Calculated results with some random noise added

crystal, symmetry, system, functional, remark, result
monoclinic Ga2O3, -, Ge on the Ga site neighboring a Ga vacancy (Ge(Ga)–V(Ga)), approximate hybrid DFT (HSE06), v_Ga can rearrange into a lower defect, binding energy (positive if they attract) (Ge_Ga(+1) + v_Ga(-1) → Ge_Ga–v_Ga(0)) 0.95 eV
Cu2O, Pn-3m, N on O's site next to interstitial H, approximate hybrid DFT (HSE06), -, binding energy (positive if they attract) (between neutral defects) 2.04 eV